Predictions of a model fitted to DFT for materials that may not exist (not first-principles results).

Task: estimate the ML-r2SCAN+U result for a neutral Zn vacancy in ZnFe2O4 (space group Fd-3m) (Zn-rich).
Answer: energy of formation 5.77 eV

Task: estimate the ML-r²SCAN result for neutral V_S in Ti₉S₂ (space group I4₁/amd) (S-rich).
Answer: energy of formation 4.68 eV

Task: estimate the ML-r²SCAN result for a neutral O vacancy in B2HfSiO4(AsO4)2 (space group Imma) (O-rich).
Answer: energy of formation 2.36 eV

Task: estimate the ML-r2SCANh result for neutral V_Cd in Al₄Pd₇Cd₃Se₁₅ (space group P1) (Cd-rich).
Answer: energy of formation 2.05 eV